Estimated by a model fitted to DFT

{"compound": "P63/mmc Zr(10-11) on Cmcm HfGe2(021)", "method": "estimated r²SCAN+rVV10", "work of separation [J/m²]": 3.44}
{"compound": "VIr3(110)/BiI3(01-12)", "method": "estimated r²SCAN+rVV10", "remark": "this method failed a lab check: work of separation", "work of separation [J/m²]": 2.03}
{"compound": "Hf2S(0001)/RbPrSe2(0001)", "method": "estimated r²SCAN+rVV10", "remark": "this method failed a lab check: work of separation", "work of separation [J/m²]": 0.58}
{"compound": "Nb4N5(100)/BaHCl(001)", "method": "estimated r²SCAN+rVV10", "remark": "this method failed a lab check: work of separation", "work of separation [J/m²]": 0.69}
{"compound": "As2S3(010)/PbS(110)", "method": "estimated r²SCAN+rVV10", "work of separation [J/m²]": 0.39}
{"compound": "AgI(110)/CuRhO2(10-14)", "method": "estimated r²SCAN+rVV10", "work of separation [J/m²]": 0.83}
{"compound": "Co2MnGa(111)/CuBS2(110)", "method": "estimated r²SCAN+rVV10", "remark": "this method failed a lab check: work of separation", "work of separation [J/m²]": 2.05}
{"compound": "Ca(111)/TiSi2(111) (C49 structure)", "method": "estimated r²SCAN+rVV10", "remark": "this method has passed no lab check, and failed one on pairs that react", "work of separation [J/m²]": 2.25}
{"compound": "Ir(111)/Nb3Sn(110)", "method": "estimated r²SCAN+rVV10", "work of separation [J/m²]": 5.83}
{"compound": "Al(111)/SrHg(111)", "method": "estimated r²SCAN+rVV10", "work of separation [J/m²]": 1.45}
{"compound": "Al(001) on SrF2(110) (fluorite structure)", "method": "estimated r²SCAN+rVV10", "remark": "this method failed a lab check: a work of adhesion's change between two substrates", "work of separation [J/m²]": 0.42}
{"compound": "hexagonal C(0001)/Na(111)", "method": "estimated r²SCAN+rVV10", "work of separation [J/m²]": 0.59}
{"compound": "tetragonal PbTiO3(100)/Sb2S3(101)", "method": "estimated r²SCAN+rVV10", "work of separation [J/m²]": 0.5}
{"compound": "TaSb2(001)/SrUO4(01-12)", "method": "estimated r²SCAN+rVV10", "remark": "this method failed a lab check: work of separation", "work of separation [J/m²]": 2.53}
{"compound": "SiS2(010)/AlP(110)", "method": "estimated r²SCAN+rVV10", "work of separation [J/m²]": 0.19}
{"compound": "MgB2(0001)/GaAs(111)B", "method": "estimated r²SCAN+rVV10", "remark": "this method failed a lab check: work of separation", "work of separation [J/m²]": 1.98}
{"compound": "Fm-3m ThN(100) on Pm-3n V3Sn(110)", "method": "estimated r²SCAN+rVV10", "work of separation [J/m²]": 3.02}
{"compound": "Ta(110)/TaTe2(20-1)", "method": "estimated r²SCAN+rVV10", "work of separation [J/m²]": 1.86}
{"compound": "Si(110)/SrTiN2(001)", "method": "estimated r²SCAN+rVV10", "work of separation [J/m²]": 0.82}
{"compound": "PrHg(110)/TaN(10-10) (P-6m2)", "method": "estimated r²SCAN+rVV10", "work of separation [J/m²]": 2.12}
{"compound": "Bi2O2Se(112)/InGaN2(010) [wurtzite (10-10)]", "method": "estimated r²SCAN+rVV10", "work of separation [J/m²]": 1.77}
{"compound": "W2C(101)/LaOS(110)", "method": "estimated r²SCAN+rVV10", "remark": "this method failed a lab check: work of separation", "work of separation [J/m²]": 2.9}
{"compound": "Pnnm NiSb2(110) on Pnma FeB(210)", "method": "estimated r²SCAN+rVV10", "work of separation [J/m²]": 2.47}
{"compound": "NaAlF4(010)/Na3OCl(110)", "method": "estimated r²SCAN+rVV10", "work of separation [J/m²]": 0.59}